| formula | symmetry | case | theory | defect formation energy [eV] |
|---|---|---|---|---|
| LuTa3S6 | P6_322 | Va_Ta[0] defect, at the Ta-rich extreme | ML-DFT (r2SCAN) | 4.44 |